According to ML-r2SCAN + spin-orbit coupling, NbTcO4 (space group Pm) has a spin-splitting strength α in the conduction band of 0.1186 eV Å.
According to ML-r2SCAN + spin-orbit coupling, NaAgY2Cl8 (space group Cmmm) has a spin-splitting strength α in the conduction band of 0.0000 eV Å.
According to ML-r2SCAN + spin-orbit coupling, orthorhombic SrPdSe (space group Cmcm) has a spin-splitting strength α in the conduction band of 0.0000 eV Å.
According to ML-r2SCAN + spin-orbit coupling, trigonal BaZr(IO$_{4}$)$_{2}$ (space group P$\bar{3}$m1) has a spin-splitting strength α in the conduction band of 0.0000 eV Å.
At the ML-r2SCAN + spin-orbit coupling level, tetragonal Ba$_{4}$La$_{4}$Ti$_{5}$O$_{20}$ (space group P4$_{3}$2$_{1}$2) shows a spin-splitting strength α in the conduction band of 0.0694 eV Å.
At the ML-r2SCAN + spin-orbit coupling level, Rb3Sb4O10(BO3) (space group P-1) shows a spin-splitting strength α in the conduction band of 0.0000 eV Å.
According to ML-r2SCAN + spin-orbit coupling, NaRuCl6 (space group P-3m1) has a spin-splitting strength α in the conduction band of 0.0000 eV Å.
At the ML-r2SCAN + spin-orbit coupling level, monoclinic Na$_{2}$Li$_{2}$HfO$_{4}$ (space group C2/m) shows a spin-splitting strength α in the conduction band of 0.0000 eV Å.
At the ML-r2SCAN + spin-orbit coupling level, calcium ferrite-type In$_{2}$SrO$_{4}$ shows a spin-splitting strength α in the conduction band of 0.0000 eV Å.
At the ML-r2SCAN + spin-orbit coupling level, CaNd2Sn4Ge3O18 (space group R-3) shows a spin-splitting strength α in the conduction band of 0.0000 eV Å.
At the ML-r2SCAN + spin-orbit coupling level, triclinic SrHfH$_{2}$Cl$_{8}$ (space group P$\bar{1}$) shows a spin-splitting strength α in the conduction band of 0.0000 eV Å.
At the ML-r2SCAN + spin-orbit coupling level, monoclinic Sr$_{2}$Li$_{4}$Zn$_{3}$CdSe$_{8}$ (space group P2$_{1}$/c) shows a spin-splitting strength α in the conduction band of 0.0000 eV Å.
According to ML-r2SCAN + spin-orbit coupling, trigonal Fr$_{3}$Sb$_{2}$I$_{9}$ (space group P$\bar{3}$m1) has a spin-splitting strength α in the conduction band of 0.0000 eV Å.
According to ML-r2SCAN + spin-orbit coupling, triclinic Cs$_{2}$NaAlO$_{3}$ (space group P$\bar{1}$) has a spin-splitting strength α in the conduction band of 0.0000 eV Å.
At the ML-r2SCAN + spin-orbit coupling level, cubic Sc$_{2}$HgS$_{4}$ (space group Fd$\bar{3}$m) shows a spin-splitting strength α in the conduction band of 0.0000 eV Å.
At the ML-r2SCAN + spin-orbit coupling level, MnC4N2O4F2 (space group C2/m) shows a spin-splitting strength α in the conduction band of 0.0000 eV Å.
At the ML-r2SCAN + spin-orbit coupling level, triclinic C$_{22}$H$_{28}$Tb$_{2}$Cl$_{2}$N$_{4}$O$_{6}$ (space group P$\bar{1}$) shows a spin-splitting strength α in the conduction band of 0.0000 eV Å.
At the ML-r2SCAN + spin-orbit coupling level, trigonal CdSnTe$_{2}$ (space group P3m1) shows a spin-splitting strength α in the conduction band of 0.8551 eV Å.
According to ML-r2SCAN + spin-orbit coupling, Ba2ZnCl6 (space group P21/c) has a spin-splitting strength α in the conduction band of 0.0000 eV Å.
At the ML-r2SCAN + spin-orbit coupling level, LiCd2InSe4 (space group Pmn21) shows a spin-splitting strength α in the conduction band of 0.0751 eV Å.
According to ML-r2SCAN + spin-orbit coupling, orthorhombic PbAl$_{2}$Se$_{2}$S$_{2}$ (space group Cccm) has a spin-splitting strength α in the conduction band of 0.0000 eV Å.
At the ML-r2SCAN + spin-orbit coupling level, C20H15I2NO (space group P-1) shows a spin-splitting strength α in the conduction band of 0.0000 eV Å.
According to ML-r2SCAN + spin-orbit coupling, triclinic Rb$_{3}$Ga$_{3}$PRhBr$_{8}$ (space group P$\bar{1}$) has a spin-splitting strength α in the conduction band of 0.0000 eV Å.
At the ML-r2SCAN + spin-orbit coupling level, tetragonal Ba$_{3}$SnCl$_{8}$ (space group I4/mmm) shows a spin-splitting strength α in the conduction band of 0.0000 eV Å.